Estimated by a model fitted to DFT

Q: What does ML-estimated HSE06 give for the Na-on-Hf substitution adjacent to a single Ba atom replacing Hf in monoclinic HfO2?
A: The binding energy with pair and constituents neutral is 1.99 eV.